Predictions of a model fitted to DFT for known or invented materials

| Formula | Space group | System | Theory | Remark | Result |
|---|---|---|---|---|---|
| Rb2Li2SnO4 | P-1 | (001) surface | ML-DFT (r2SCAN) | - | ionization energy 3.74 eV |
| Sr2V2O7 | C2/m | Si_{V} | ML-r²SCAN with HSE06 band edges | further charges may be stable | transition level above valence band (0/-1) 1.67 eV |